hexagonal TiNiPd (space group P$\bar{6}$m2) by ML-DFT-r2SCAN -> R(550 nm) 56 %
Sr2Ag3LaAl4 (space group P-4m2) by ML-DFT-r2SCAN -> R(550 nm) 61 %
Zr4Zn3Si5 (space group Imm2) by ML-DFT-r2SCAN -> R(550 nm) 50 %
orthorhombic YCu$_{4}$Ag (space group Pmma) by ML-DFT-r2SCAN -> R(550 nm) 57 %
SrCdTl (space group C2/m) by ML-DFT-r2SCAN -> R(550 nm) 61 %
orthorhombic W$_{4}$PtCo (space group Cmc2$_{1}$) by ML-DFT-r2SCAN -> R(550 nm) 58 %
La3Y9Sn4Pd6Se2 (space group C2/m) by ML-r²SCAN+rVV10 -> R(550 nm) 43 %
hexagonal GdIrIn (space group P$\bar{6}$2m) by ML-DFT-r2SCAN -> R(550 nm) 47 %